{"formula": "hexagonal GaN (101̄0) with a Ta₃S₂ (010) overlayer", "xc": "ML-r2SCAN+rVV10 with HSE06 band edges", "remark": "this method failed a lab check", "Schottky barrier to the conduction band [eV]": 1.7}
{"formula": "Fm-3m Cu(110) on Cmce LaOS(110)", "xc": "ML-r2SCAN+rVV10 with HSE06 band edges", "remark": "this method failed a lab check", "Schottky barrier to the conduction band [eV]": 1.6}
{"formula": "BPO₄ (100) with a LaMg (100) overlayer", "xc": "ML-r2SCAN+rVV10 with HSE06 band edges", "remark": "this method failed a lab check", "Schottky barrier to the conduction band [eV]": 2.7}
{"formula": "HfSe₃ (001) with a TiSi₂ (010) [Cmcm] overlayer", "xc": "ML-r2SCAN+rVV10 with HSE06 band edges", "remark": "this method failed a lab check", "Schottky barrier to the conduction band [eV]": 0.1}
{"formula": "Cmcm BaPd(010) on P-4m2 InGaP2(001) [zincblende (100)]", "xc": "ML-r2SCAN+rVV10 with HSE06 band edges", "remark": "this method failed a lab check", "Schottky barrier to the conduction band [eV]": 0.9}
{"formula": "Sc₂S₃ (111) with a PaAs (100) overlayer", "xc": "ML-r2SCAN+rVV10 with HSE06 band edges", "remark": "this method failed a lab check", "Schottky barrier to the conduction band [eV]": 0.2}
{"formula": "AlInN₂ (010) [wurtzite (10-10)] with an Ac (100) overlayer", "xc": "ML-r2SCAN+rVV10 with HSE06 band edges", "remark": "this method failed a lab check", "Schottky barrier to the conduction band [eV]": 0.6}
{"formula": "Pm-3m LaSn3(111) on P-3m1 SrMg2Bi2(0001)", "xc": "ML-r2SCAN+rVV10 with HSE06 band edges", "remark": "this method failed a lab check", "Schottky barrier to the conduction band [eV]": 0.6}